Compound  Space group  Theory  Shear modulus [GPa]
Li7TiAl7Si4Sn4  R-3m  ML-DFT-r2SCAN  42.8
hexagonal Mn39S40 (manganese sulfide)  P-6m2  ML-DFT-PBEsol  46.1